KNb<sub>3</sub>O<sub>8</sub> (potassium triniobate) [Cmcm, #63], substitutional Cl on the O site (Cl<sub>O</sub>), at the defect's most favorable μ limit by ML-r²SCAN with HSE06 band edges (remark: further charges may be stable) => energy of defect formation with the Fermi level at the gap centre -0.09 eV
Ba1 N10 Si7 [Pc, #7], substitutional Mo on the N site (Mo<sub>N</sub>), at the defect's most favorable μ limit by ML-r²SCAN with HSE06 band edges (remark: further charges may be stable) => energy of defect formation with the Fermi level at the gap centre 4.85 eV